Rough figures, taken from calculations and perturbed at random

When a complex of Ca replacing Hf and W replacing Hf (CaHf–WHf) in monoclinic HfO₂ is calculated with approximate HSE06 hybrid DFT (remark: the host may rearrange around Ca_Hf–W_Hf(+2); the host may rearrange around Ca_Hf(0)), the E_bind for (Ca(Hf)–W(Hf))•• from Ca(Hf)× + W(Hf)•• (energy released on pairing) is 0.48 eV.